Machine-learning estimates, not calculations

When bcc W(110) on Ni₃Si(110) is calculated with ML-estimated r2SCAN+rVV10, the work of separation is 5.09 J/m².

When MnIr(110) on Sr₂NI(0001) is calculated with ML-estimated r2SCAN+rVV10 (remark: this method failed a lab check: work of separation), the work of separation is 0.55 J/m².

We ran ML-estimated r2SCAN+rVV10 on ZrH₂(101) on Cu₂CdGeTe₄(001) (remark: this method failed a lab check: work of separation) and found that its work of separation is 1.15 J/m².

When VB₂(101̄1) on Na₂O(111) is calculated with ML-estimated r2SCAN+rVV10 (remark: this method failed a lab check: work of separation), the work of separation is 0.6 J/m².

When Cu₂SnS₃(010) on RbCaF₃(110) is calculated with ML-estimated r2SCAN+rVV10, the work of separation is 0.76 J/m².

We ran ML-estimated r2SCAN+rVV10 on Be(0001) on P₂O₅(100) (remark: this method failed a lab check: work of separation) and found that its work of separation is 0.38 J/m².

We ran ML-estimated r2SCAN+rVV10 on IrO₂(110) on CdZnTe₂(100) [zincblende (110)] (remark: this method failed a lab check: work of separation) and found that its work of separation is 1.52 J/m².

We ran ML-estimated r2SCAN+rVV10 on TiSi₂(010) [Fddd] on ZnTe(111)B (remark: this method failed a lab check: work of separation) and found that its work of separation is 0.96 J/m².

We ran ML-estimated r2SCAN+rVV10 on MgSe(100) on ZnAs₂(100) and found that its work of separation is 0.42 J/m².

We ran ML-estimated r2SCAN+rVV10 on P63/mmc Ta2AlC(0001) on C2/m Nb6C5(11-1) and found that its work of separation is 4.24 J/m².

We ran ML-estimated r2SCAN+rVV10 on VIr₃(110) on CuGaS₂(110) (remark: this method failed a lab check: work of separation) and found that its work of separation is 2.74 J/m².

When ZrH₂(101) on SrMg(100) is calculated with ML-estimated r2SCAN+rVV10, the work of separation is 1.46 J/m².

When P6/mmm Li3N(11-20) on P63mc ZnO(11-20) is calculated with ML-estimated r2SCAN+rVV10, the work of separation is 1.87 J/m².

When Tc(0001) on KNdS₂(0001) is calculated with ML-estimated r2SCAN+rVV10 (remark: this method failed a lab check: work of separation), the work of separation is 0.47 J/m².

We ran ML-estimated r2SCAN+rVV10 on MoGe₂(001) on Mo₃B₂(110) and found that its work of separation is 4.45 J/m².

We ran ML-estimated r2SCAN+rVV10 on Fm-3m HfN(100) on P-3m1 Sb2Te(0001) and found that its work of separation is 1.13 J/m².